1. monoclinic Zn<sub>2</sub>Si<sub>2</sub>As<sub>3</sub>P (#5), point defect Al<sub>Si</sub>: ML-HSE06 (remark: further charges may be stable) ε(0/-) − E<sub>v</sub> 0.03 eV
2. monoclinic strontium pyrotantalate (001) surface (#4): ML-r2SCAN IP 5.94 eV
3. BaTiO3/LaScO3 on SrZr0.75Ge0.25O3(001): an ML model of a dielectric-dependent hybrid with spin–orbit coupling (remark: this method failed a lab check) VBM of BaTiO<sub>3</sub> relative to LaScO<sub>3</sub> 0.35 eV
4. tetragonal intermetallic LaGa<sub>2</sub>Sc<sub>2</sub> (001) surface (#139): ML-r2SCAN work function Φ 2.54 eV
5. Al<sub>0.9375</sub>In<sub>0.0625</sub>P/In<sub>0.3125</sub>Al<sub>0.6875</sub>As<sub>0.0625</sub>P<sub>0.9375</sub> heterojunction, (001) orientation, at the in-plane lattice constant of GaAs: ML-HSE06 with spin–orbit coupling (remark: this method failed a lab check) VBM of In<sub>0.0625</sub>Al<sub>0.9375</sub>P relative to In<sub>0.3125</sub>Al<sub>0.6875</sub>As<sub>0.0625</sub>P<sub>0.9375</sub> -0.09 eV
6. orthorhombic lithium cerium oxide (LiCe<sub>4</sub>O<sub>12</sub>) (#71): ML-r2SCAN enthalpy of formation -2.63 eV/atom
7. NiAl2S4 (P1): ML-r2SCAN+rVV10, quasi-harmonic to first order α<sub>V</sub>/3 at room temperature (r2SCAN) 7.3 10⁻⁶/K
8. orthorhombic Tl<sub>2</sub>BaTe<sub>2</sub>Se<sub>2</sub> (#66): ML-r2SCAN+rVV10 (remark: without LO-TO splitting) maximum zone-center phonon frequency (no LO-TO splitting) 191 cm⁻¹
9. orthorhombic V<sub>2</sub>ScTe<sub>2</sub>S<sub>2</sub> (#40): ML-r2SCAN shear modulus G 34.1 GPa
10. In<sub>0.0625</sub>Ga<sub>0.9375</sub>As<sub>0.0625</sub>Sb<sub>0.9375</sub>/Ga<sub>0.0625</sub>Al<sub>0.9375</sub>Sb heterojunction, (001) orientation, at the in-plane lattice constant of InP: ML-HSE06 with spin–orbit coupling (remark: this method failed a lab check) CBM of Al<sub>0.9375</sub>Ga<sub>0.0625</sub>Sb relative to In<sub>0.0625</sub>Ga<sub>0.9375</sub>As<sub>0.0625</sub>Sb<sub>0.9375</sub> 0.03 eV
11. orthorhombic intermetallic Re<sub>2</sub>RuIr<sub>6</sub> (#63): ML-r2SCAN enthalpy of formation -0.18 eV/atom
12. In<sub>0.75</sub>Al<sub>0.25</sub>As<sub>0.375</sub>Sb<sub>0.625</sub>/InP heterojunction, (001) orientation, at the in-plane lattice constant of InAs<sub>0.5</sub>P<sub>0.5</sub>: ML-HSE06 with spin–orbit coupling (remark: this method failed a lab check) VBM of In<sub>0.75</sub>Al<sub>0.25</sub>As<sub>0.375</sub>Sb<sub>0.625</sub> relative to InP 0.94 eV
13. ErZn12 on CdS(0001): ML-r2SCAN specific interface energy γ<sub>i</sub> -0.09 J m-2
14. amorphous Sn16Ge12Te72: ML-r2SCAN+rVV10 (remark: a learned potential made the glass) dens. 5.77 g/cc
15. amorphous Ge20Te55Se25: ML-r2SCAN+D3 (remark: a learned potential made the glass) formation energy 0.00 eV/atom
16. Tl3Ni on amorphous ZrO2: ML-r2SCAN (remark: a learned potential made the glass) work of adhesion W<sub>ad</sub> for rigid separation 0.31 J m-2
17. RbTlSe3 (Cmc21): ML-r2SCAN clamped-ion dielectric permittivity ε(∞) 7.39
18. triclinic lanthanum magnesium niobium oxide (La<sub>3</sub>Mg<sub>2</sub>Nb<sub>3</sub>O<sub>14</sub>) (#1), point defect La<sub>i</sub>: ML-HSE06 (remark: further charges may be stable) ε(+/0) − E<sub>v</sub> 4.16 eV
19. W(110) on Mo-ended SrMoO3(001) (cubic perovskite structure): ML-r2SCAN+rVV10 (remark: this method failed a lab check) work of separation (WoS) 3.29 J m-2
20. ZnWO<sub>4</sub>(110) (P2/c) covered by Pt<sub>3</sub>Te<sub>4</sub>(0001) (R-3m): ML-r2SCAN+rVV10 with HSE06 band edges (remark: this method failed a lab check) Φ<sub>Bn</sub> 0.61 eV
21. amorphous (BaO)<sub>0.492</sub>(SiO<sub>2</sub>)<sub>0.461</sub>(K<sub>2</sub>O)<sub>0.047</sub>: ML-r2SCAN+rVV10 (remark: a learned potential made the glass) formation energy -3.13 eV/atom
22. cubic lithium titanium nitride (LiTi<sub>3</sub>N<sub>4</sub>) (#221): ML-PBEsol electrical resistivity at 300 K 19.9 micro-ohm cm
23. BaAgSb(10-12) (P6<sub>3</sub>/mmc) on SnO<sub>2</sub>(100) (P4<sub>2</sub>/mnm), coincidence cell 2: ML-r2SCAN+rVV10 (remark: this method failed a lab check) work of interfacial separation 1.27 J m-2
24. orthorhombic calcium iron iodide (CaFe<sub>2</sub>I<sub>14</sub>) (#65): ML-r2SCAN enthalpy of formation -0.40 eV/atom